Machine-learning estimates, not calculations

{"compound": "cubic TiC(100) on a cubic LiH(100) substrate", "method": "estimated r2SCAN+rVV10", "remark": "this method failed a lab check: work of separation", "work of separation W_sep [J/m2]": 0.8}
{"compound": "Ti(0001)/Mo2C(101) (ζ-Fe2N type)", "method": "estimated r2SCAN+rVV10", "remark": "this method has passed no lab check, and failed one on pairs that react", "work of separation W_sep [J/m2]": 5.1}
{"compound": "cubic YZn(111) on a trigonal HfSe2(0001) substrate", "method": "estimated r2SCAN+rVV10", "remark": "this method failed a lab check: work of separation", "work of separation W_sep [J/m2]": 1.5}
{"compound": "monoclinic Cu6Sn5(001) on a hexagonal YCo5(11-21) substrate", "method": "estimated r2SCAN+rVV10", "work of separation W_sep [J/m2]": 3.1}
{"compound": "tetragonal TiAl3(101) on a rhombohedral RbLuSe2(0001) substrate", "method": "estimated r2SCAN+rVV10", "remark": "this method failed a lab check: work of separation", "work of separation W_sep [J/m2]": 0.4}
{"compound": "cubic CoGa(111) on a cubic TmTl(111) substrate", "method": "estimated r2SCAN+rVV10", "work of separation W_sep [J/m2]": 3.1}
{"compound": "cubic CoAl(110) on a monoclinic Al2O3(100) substrate", "method": "estimated r2SCAN+rVV10", "remark": "this method failed a lab check: work of separation", "work of separation W_sep [J/m2]": 0.5}
{"compound": "cubic YPt3(100) on a cubic Nb3Pt(100) substrate", "method": "estimated r2SCAN+rVV10", "work of separation W_sep [J/m2]": 5.3}
{"compound": "I4/mmm Ba2SnO4(001) on R-3m CuCrO2(1-102)", "method": "estimated r2SCAN+rVV10", "work of separation W_sep [J/m2]": 0.9}
{"compound": "Sr(111)/C(0001) (graphite structure)", "method": "estimated r2SCAN+rVV10", "remark": "this method failed its lab check", "work of separation W_sep [J/m2]": 0.7}
{"compound": "cubic TmIn3(110) on a hexagonal Zr(10-11) substrate", "method": "estimated r2SCAN+rVV10", "work of separation W_sep [J/m2]": 2.8}
{"compound": "cubic LaSn3(110) on a hexagonal Ta2GaC(0001) substrate", "method": "estimated r2SCAN+rVV10", "work of separation W_sep [J/m2]": 2.8}